Neural-network predictions (not simulated directly).

ML-r2SCAN+rVV10 run on a-Te45Ge39Se16 (remark: a learned potential made the glass) finished: formation energy per atom (E_form) = 0.00 eV/atom
ML-r2SCAN+rVV10 run on C15H13Cl3N3NdO (P-1, triclinic) (remark: without LO-TO splitting) finished: highest phonon wavenumber at q = 0 (without LO–TO splitting) = 3488 cm⁻¹